formula & space group & theory & result \\
\hline
RaPb5S6 & C2/m & ML-r2SCAN and r2SCAN+rVV10 & optical dielectric constant 11 \\
Rb4NaCrFe6Se11 & P-1 & ML-DFT-r2SCAN & high-frequency dielectric constant ε∞ (r2SCAN) 6.3 \\
CuAl2Sn2As5 & C2 & ML-DFT-r2SCAN & optical dielectric constant 13 \\
LiHfTlRuF12 & R-3 & ML-DFT-HSE06 & optical dielectric constant 2.4 \\
KRb2SbS4 & Cm & ML-DFT-HSE06 & optical dielectric constant 3.4 \\
Sr3ZrSe5 & Fmmm & ML-r2SCANh & optical dielectric constant 5.9 \\
KGaTe2 & C2/c & ML-DFT-r2SCAN & high-frequency dielectric constant ε∞ (r2SCAN) 5.8 \\
InSbO4 & C2/c & ML-DFT-r2SCAN & optical dielectric constant 4.3 \\